These calculated values have been blurred a little, so none is exact

θ-Al2O3 in C2/m, Mg on Al's site next to N on O's site
functional: approximate HSE06
remark: Mg_Al–N_O(+3) has rearranged away from the named sites; the host may rearrange around Mg_Al–N_O(+3)
(3+/2+) CTL above the VBM: 0.26 eV

4H-CSi, defect pair of a missing C atom and a missing C atom (VC–VC)
functional: approximate HSE06
(3+/2+) CTL above the VBM: 1.1 eV

Si-I, defect pair of a substitutional Zn impurity and a substitutional Zn impurity (ZnSi–ZnSi)
functional: approximate HSE06
(+/0) CTL above the VBM: 0.17 eV

α-quartz O$_{2}$Si, defect pair of interstitial Cu and substitutional B on the Si site (Cu$_{\mathrm{i}}$–B$_{\mathrm{Si}}$)
functional: approximate HSE06
(+/0) CTL above the VBM: 3 eV